Estimates, from a fitted model

# ML-estimated band gap E_g [eV]; ML-estimated atomic volume [Å³]; ML-estimated high-frequency dielectric constant
Ta₂H₁₅Br₇N₆ = 2.9 14.66 3.42
EuSmLiSe3 = 1.8 25.4 6.2
Eu₀.₉₅Ca₀.₀₅In₂As₂ = 0.14 27.4 14.0
MnTe0.1PS2.9 = 2.8 21.1 6.0
Ti₄Cs₂Se₉ = 0.52 27.3 8.2
Cs₁.₈Na₀.₂K₂TeO₅ = 3.6 19.72 2.85
MgCs₆Te₄ = 2.8 47.7 3.98
SrCd₁.₄Hg₀.₆P₂ = 1.1 23.7 10.9